| Formula | Symmetry | Theory | Refractive index at 589 nm |
|---|---|---|---|
| Na<sub>2</sub>SnP<sub>2</sub> | P2/m | ML-r2SCAN+rVV10 shifted to the HSE06 gap | 3.18 |
| Sr<sub>2</sub>NbSbO<sub>6</sub> | R3 | ML-r2SCAN shifted to the HSE06 gap | 2.31 |
| Ag2Mn2S7 | P-1 | ML-r2SCAN+U shifted to the HSE06 gap | 2.79 |
| Tl<sub>2</sub>Sn(SH)<sub>6</sub> | R-3 | ML-r2SCAN+rVV10 shifted to the HSE06 gap | 2.42 |
| Al<sub>6</sub>Ag<sub>3</sub>BiO<sub>12</sub> | P-1 | ML-r2SCAN shifted to the HSE06 gap | 1.97 |
| C<sub>10</sub>H<sub>13</sub>N<sub>5</sub>OSi | C2 | ML-r2SCAN+rVV10 shifted to the HSE06 gap | 1.76 |
| GeSe4Br6 | Fmm2 | ML-r2SCAN+rVV10 shifted to the HSE06 gap | 2.56 |
| C<sub>9</sub>H<sub>17</sub>PO<sub>3</sub> | P2<sub>1</sub> | ML-r2SCAN+rVV10 shifted to the HSE06 gap | 1.61 |
| Hg<sub>2</sub>SeS | P3<sub>1</sub>21 | ML-r2SCAN+rVV10 shifted to the HSE06 gap | 3.28 |
| Mn<sub>2</sub>Nb<sub>2</sub>N<sub>5</sub>O<sub>5</sub> | C2 | an ML model of an independent-particle absorption spectrum (r2SCAN, shifted to HSE06's gap) | 2.79 |
| KTlBeF<sub>6</sub> | P2<sub>1</sub>/m | ML-r2SCAN shifted to the HSE06 gap | 1.51 |
| C<sub>16</sub>H<sub>14</sub>CdN<sub>4</sub>Si<sub>2</sub>Se<sub>2</sub> | P2<sub>1</sub>/c | ML-r2SCAN+rVV10 shifted to the HSE06 gap | 1.96 |
| Hg4MnTe5 | I-4 | ML-r2SCAN+rVV10 shifted to the HSE06 gap | 3.72 |
| BH<sub>2</sub>N<sub>5</sub>Rb | Pnma | ML-r2SCAN+rVV10 shifted to the HSE06 gap | 1.72 |
| MgNi3SbH2O8 | Fd-3m | ML-r2SCAN+U shifted to the HSE06 gap | 2.00 |
| YInAu2O8 | I-4 | an ML model of an independent-particle absorption spectrum (r2SCAN, shifted to HSE06's gap) | 2.70 |
| Co<sub>2</sub>Cu<sub>3</sub>Te<sub>2</sub>Cl<sub>2</sub>O<sub>10</sub> | C2/m | ML-r2SCAN+rVV10 shifted to the HSE06 gap | 2.17 |
| Sr<sub>16</sub>H<sub>26</sub>Br<sub>2</sub>N<sub>2</sub>O<sub>16</sub> | P-1 | ML-r2SCAN+rVV10 shifted to the HSE06 gap | 1.71 |
| K<sub>5</sub>La<sub>2</sub>Si<sub>4</sub>O<sub>13</sub>F | P2<sub>1</sub>/m | ML-r2SCAN shifted to the HSE06 gap | 1.64 |
| KNaLuNbO<sub>5</sub> | P4/nmm | ML-r2SCAN shifted to the HSE06 gap | 1.87 |
| C<sub>8</sub>H<sub>11</sub>Cl<sub>2</sub>NPtSe | P-1 | ML-r2SCAN+rVV10 shifted to the HSE06 gap | 1.92 |
| Ba<sub>2</sub>RhNbO<sub>6</sub> | Fm-3m | ML-r2SCAN shifted to the HSE06 gap | 2.47 |
| NaGaCuBTe<sub>2</sub>Se<sub>2</sub> | P-4 | ML-r2SCAN shifted to the HSE06 gap + SOC | 3.11 |
| Fr<sub>2</sub>LaPuO<sub>2</sub>Se<sub>2</sub> | Imm2 | ML-r2SCAN shifted to the HSE06 gap | 2.15 |
| Hf<sub>2</sub>P<sub>2</sub>Se<sub>3</sub>S<sub>3</sub> | P1 | ML-r2SCAN+rVV10 shifted to the HSE06 gap | 3.18 |
| C<sub>8</sub>H<sub>11</sub>Cl<sub>2</sub>NIrSe | P-1 | ML-r2SCAN+rVV10 shifted to the HSE06 gap | 1.99 |
| C<sub>7</sub>H<sub>5</sub>NO<sub>5</sub>B | P-1 | ML-r2SCAN+rVV10 shifted to the HSE06 gap | 1.84 |
| Rb<sub>2</sub>PtO<sub>2</sub> | I4/mmm | ML-r2SCAN+rVV10 shifted to the HSE06 gap | 1.95 |
| K<sub>2</sub>RhTe<sub>3</sub>O<sub>12</sub> | R-3m | ML-r2SCAN shifted to the HSE06 gap | 2.05 |
| NaMg<sub>2</sub>CoH<sub>8</sub> | P-3m1 | ML-r2SCAN shifted to the HSE06 gap | 1.89 |
| Ba<sub>6</sub>Nd<sub>2</sub>Ti<sub>4</sub>O<sub>17</sub> | P6<sub>3</sub>/mmc | ML-r2SCAN shifted to the HSE06 gap | 2.02 |
| GeMoO<sub>5</sub> | Pcca | ML-r2SCAN+U shifted to the HSE06 gap | 2.15 |